Estimated by a model fitted to DFT

rutile SnO2, Y at a site normally held by Sn in the first coordination shell of the Br-on-O substitution
functional: estimated HSE06
binding energy of the complex formed via Br_O(+1) + Y_Sn(+1) → Br_O–Y_Sn(+2): 1.17 eV

wurtzite GaN [P6_3mc, hexagonal], complex formed by vanadium in an interstitial position and C in an interstitial position
functional: estimated HSE06
pair binding energy for (C_{i}–vanadium_{i})⁰ formed from C_{i}⁰ + vanadium_{i}⁰ (isolated defects minus complex): 2.23 eV

A-type La2O3, Zn on the La sublattice immediately neighbouring a vacancy left by a missing O atom
functional: ML-HSE06
remark: shallow levels aren't counted
-2/-3 ionization level above the VBM: 4.82 eV

diamond-cubic Ge [Fd-3m], P atom occupying a Ge site paired with a Cr atom at an interstitial site
functional: ML-predicted HSE06
binding energy (positive if they attract) (between neutral defects): 0.27 eV